Estimates for ideal, clean interfaces

ML-r²SCAN+rVV10 gives an AgLaOS(001)/La4Ti3O12(0001) junction a work of separation of 1.06 J/m².

ML-r²SCAN+rVV10 gives a Zr(0001)/TiAl3(101) junction a work of separation of 3.35 J/m².

ML-r²SCAN+rVV10 gives a RbTmO2(0001)/Rb2Se(111) junction a work of separation of 0.47 J/m².

ML-r²SCAN+rVV10 predicts that K(110) bonded to O-terminated PtCoO2(0001) (remark: this method has passed no lab check, and failed one on pairs that react) has a work of separation of 2.74 J/m².

ML-r²SCAN+rVV10 gives a ZrW2(111)/TlBiTe2(01-12) junction (remark: this method failed a lab check: work of separation) a work of separation of 2.48 J/m².

ML-r²SCAN+rVV10 gives an Al(111)/Ti(10-11) junction a work of separation of 3.5 J/m².

ML-r²SCAN+rVV10 gives a Cd(0001)/Ga2Se3(010) junction (remark: this method failed a lab check: work of separation) a work of separation of 0.58 J/m².

ML-r²SCAN+rVV10 predicts that a KAuO2(001)/SrF2(111) junction has a work of separation of 0.18 J/m².

ML-r²SCAN+rVV10 gives a MgSiAs2(110)/TiNb3O6(10-11) junction a work of separation of 1.09 J/m².

ML-r²SCAN+rVV10 gives a Pt2Si3(10-10)/LaMg3(100) junction a work of separation of 2.57 J/m².

ML-r²SCAN+rVV10 gives P42/mnm MgF2(110) on F-43m DyNiSb(110) a work of separation of 0.96 J/m².

ML-r²SCAN+rVV10 gives Ir(111) bonded to TiAl-terminated Ti3AlC(001) (remark: this method has passed no lab check, and failed one on pairs that react) a work of separation of 4.76 J/m².

ML-r²SCAN+rVV10 gives a Hf(10-11)/Ti3Al(20-21) junction a work of separation of 4.02 J/m².

ML-r²SCAN+rVV10 gives a CoGa(110)/AgInTe2(110) junction (remark: this method failed a lab check: work of separation) a work of separation of 1.12 J/m².

ML-r²SCAN+rVV10 gives a Zr5Al3C(10-10)/Mg(0001) junction a work of separation of 2.05 J/m².

ML-r²SCAN+rVV10 gives a Nb2GaC(0001)/ZnSb(100) junction (remark: this method failed a lab check: work of separation) a work of separation of 3.01 J/m².